# Approximate values from a learned model for known or invented materials

| formula | theory | interfacial energy [J/m^2] |
|---|---|---|
| ScRu on InAs(110) | ML-DFT-r2SCAN | -0.58 |
| ErGa2 on ZnSe(110) | ML-DFT-r2SCAN | -0.28 |